According to ML-r²SCAN, skutterudite Ru<sub>4</sub>YP<sub>12</sub> has a maximum local moment m<sub>max</sub> of 0.119 Bohr magnetons.
According to ML-GGA-PBEsol, Os<sub>2</sub>Ge<sub>2</sub>NbSe [P2<sub>1</sub>, No. 4] has a magnetization M of 0.000 μB per atom.
At the ML-r2SCAN shifted to the HSE06 gap level, Bi15V16SbO64 [I-4m2] shows a birefringence at a wavelength of 589 nm of 0.061.
At the ML-HSE level, Bi<sub>4</sub>GeS<sub>7</sub> [P-3m1, No. 164] shows an estimated electronic band gap E<sub>g</sub> with SOC included of 0.62 eV.
According to ML-r2SCAN+U, Ti<sub>3</sub>Mn<sub>2</sub>O<sub>8</sub> [P6<sub>3</sub>mc, No. 186] has a density of states effective mass of holes of 11.5 m_e.
According to ML-r²SCAN, NiSc<sub>4</sub>Ba [C2/c, No. 15] has a product of resistivity and electron mean free path along the least favourable axis of 54 ×10⁻¹⁶ Ω m².
At the ML-r²SCAN level, CaIr<sub>3</sub>La<sub>2</sub>Sb<sub>4</sub> [P-4m2, No. 115] shows a ΔH<sub>f</sub> (incl. SOC) of -0.85 eV per atom.
According to ML-r2SCAN+SOC, K<sub>4</sub>GeTe<sub>2</sub>Se<sub>2</sub> [Pnma, No. 62] has a spin-splitting coefficient α<sub>CB</sub> of 0.0000 eV Å.